Estimates, from a fitted model

For each compound: ML-estimated lattice constant c [Å]; ML-estimated incompressibility [gigapascals]; ML-estimated Debye temperature [K]; ML-estimated thermal conductivity [W/(m K)]
Zn$_{0.9}$Cd$_{0.1}$ (P6$_{3}$/mmc): 7.4 64 308 80
LiAgO (I4/mmm): 4.39 59 273 2.9
Tm2NiGe2 (P4/mbm): 4.50 104 313 11
KAl3 (I-4m2): 12.8 38.6 360 14
Sr$_{2}$GeO$_{4}$ (I4$_{1}$/acd): 16.7 98 426 2.7
Eu$_{2}$Au$_{3}$Cs (P$\bar{3}$m1): 7.3 30.4 125 7.4
SnFeSc (P6$_{3}$/mmc): 5.6 96 336 4.8
Ni$_{2}$Al$_{2}$La (I4/mmm): 9.6 86 291 18